Formula, Space group, Case, Theory, Remark, Transition level above valence band (0/-1) [eV]
InP, P42/mnm, P on In's site, ML-r2SCAN with HSE06 band edges, further charges may be stable, 1.5
GaAlSb2, R3m, Mg_Al, ML-r2SCAN with HSE06 band edges, further charges may be stable, 0.0
BiPO4, P21/m, C_Bi, ML-HSE06 hybrid DFT, further charges may be stable, 2.6
Mg3BeTe4, P-43m, Mg_Te, ML-DD-RSH-CAM, further charges may be stable, 2.9
AgVO3, Cm, Fe_V, ML-r2SCAN with HSE06 band edges, further charges may be stable, 1.3
Zr3GeO8, I-42m, Pr_Zr, ML-r2SCAN with HSE06 band edges, further charges may be stable; 4f levels left out, 0.8
SrCaP2, P-62m, Si_P, ML-r2SCAN+rVV10 with HSE06 band edges, further charges may be stable, 0.6
Ba3Y6Si7O26, P4/ncc, Si vacancy, ML-r2SCAN with HSE06 band edges, further charges may be stable, 2.4
BeZn2N2, P-3m1, Li_Zn, ML-r2SCAN with HSE06 band edges, further charges may be stable, 0.1
Sn3TiO8, I-42m, Ti_Sn, ML-r2SCAN with HSE06 band edges, further charges may be stable, 3.8
CsRb7Sb8F48, P-3m1, F_i, ML-DD-RSH-CAM, further charges may be stable, 6.0
HoAsO4, C2/c, As on Ho's site, ML-HSE06 hybrid DFT, further charges may be stable; 4f levels left out, 4.4
chalcopyrite AgAlTe2, -, Ir_Te, ML-r2SCAN+rVV10 with HSE06 band edges, further charges may be stable, 0.5
BeCN2, I-42d, Ni_Be, ML-HSE06 hybrid DFT, further charges may be stable, 3.4
SnRe2O8, P-3m1, Cl_O, ML-DD-RSH-CAM, further charges may be stable, 3.8
LiHgNpO5, C2/c, Nb_Np, ML-DD-RSH-CAM, further charges may be stable, 1.9
PdSeO3, P21/m, F_O, ML-HSE06 hybrid DFT, further charges may be stable, 1.7
Sr2Lu2O5, P-3m1, Hf_Lu, ML-DD-RSH-CAM, further charges may be stable, 6.3
CsP3O8, P-3, F_O, ML-r2SCAN with HSE06 band edges, further charges may be stable, 4.3
ScInTe3, Cmc21, C on Te's site, ML-HSE06 hybrid DFT, further charges may be stable, 0.2
Li3Mg2USe6, C2/m, V_Li, ML-r2SCAN with HSE06 band edges, further charges may be stable, 0.4
Rb3Ag3As2, R-3m, As_i, ML-DD-RSH-CAM, further charges may be stable, 1.4
Cs2Mg3Te4, Ibam, As on Te's site, ML-DD-RSH-CAM, further charges may be stable, 1.5
Ag2GaAlSe4, I-42m, V_Ag, ML-DD-RSH-CAM, further charges may be stable, 0.1